Machine-learning estimates, not calculations

compound	theory	remark	result
Pnma GdAlO3(001) on P42/mmc PtS(101)	ML-r²SCAN+rVV10	-	ideal work of separation (W_sep) 0.92 J/m²
Ti (101̄1)/TiSe (101̄0)	ML-r²SCAN+rVV10	-	ideal work of separation (W_sep) 2.83 J/m²
I41md TaP(001) on Pm-3m TmIn3(100)	ML-r²SCAN+rVV10	-	ideal work of separation (W_sep) 4.07 J/m²
P4132 Mo3Al2C(110) on P42/mnm Ti2N(111)	ML-r²SCAN+rVV10	-	ideal work of separation (W_sep) 4.03 J/m²
Cr₃C (010)/YMg (100)	ML-r²SCAN+rVV10	-	ideal work of separation (W_sep) 3.38 J/m²
Sc₂C (0001)/AlB₂ (0001)	ML-r²SCAN+rVV10	-	ideal work of separation (W_sep) 4.25 J/m²
Co₂MnGe (110)/PrHg (100)	ML-r²SCAN+rVV10	-	ideal work of separation (W_sep) 3.1 J/m²
PdAs₂ (100)/VP (101̄0)	ML-r²SCAN+rVV10	-	ideal work of separation (W_sep) 1.49 J/m²
ErMg (100)/Zr₃Te (110)	ML-r²SCAN+rVV10	-	ideal work of separation (W_sep) 2.64 J/m²
CoSn₂ (100)/Mg (0001)	ML-r²SCAN+rVV10	-	ideal work of separation (W_sep) 1.52 J/m²
NiSb (101̄1)/ScGe₂ (010)	ML-r²SCAN+rVV10	-	ideal work of separation (W_sep) 2.7 J/m²
β-W (110)/Ta₂N (101̄0)	ML-r²SCAN+rVV10	-	ideal work of separation (W_sep) 4.65 J/m²
orthorhombic BaTiO₃ (100)/Pb₂ZrTiO₆ (110) [perovskite (100)]	ML-r²SCAN+rVV10	-	ideal work of separation (W_sep) 2.53 J/m²
Pmmn Cu3Sn(001) on Pm-3m ScAl3(110)	ML-r²SCAN+rVV10	-	ideal work of separation (W_sep) 2.15 J/m²
cubic perovskite-type KTaO₃ (110) with a Rh (001) overlayer	ML-r²SCAN+rVV10	this method failed a lab check: a work of adhesion's change between two substrates	separation work 1.32 J/m²
R-3m NaN3(01-12) on P42/nmc HfO2(001)	ML-r²SCAN+rVV10	-	ideal work of separation (W_sep) 0.74 J/m²
R-3m KLaTe2(0001) on Cmc21 Cs2Se3(110)	ML-r²SCAN+rVV10	-	ideal work of separation (W_sep) 0.4 J/m²
K₂O (111)/PbI₂ (0001) [4H polytype]	ML-r²SCAN+rVV10	-	ideal work of separation (W_sep) 0.3 J/m²
fcc Co (110)/CsBr (110)	ML-r²SCAN+rVV10	this method failed a lab check: work of separation	ideal work of separation (W_sep) 0.55 J/m²
Pm-3n Nb3Au(111) on P63/m Si3N4(0001)	ML-r²SCAN+rVV10	this method failed a lab check: work of separation	ideal work of separation (W_sep) 3.94 J/m²
P63/mmc TaS2(0001) on P-3m1 Cs2PtC2(10-10)	ML-r²SCAN+rVV10	this method failed a lab check: work of separation	ideal work of separation (W_sep) 0.67 J/m²
K (110)/Cu₃Al (021)	ML-r²SCAN+rVV10	-	ideal work of separation (W_sep) 1.22 J/m²
Hf (101̄1)/SrCaSi (001)	ML-r²SCAN+rVV10	this method failed a lab check: work of separation	ideal work of separation (W_sep) 1.84 J/m²
CrB-type YSi (010) with a Cr (110) overlayer	ML-r²SCAN+rVV10	this method has passed no lab check, and failed one on pairs that react	separation work 2.5 J/m²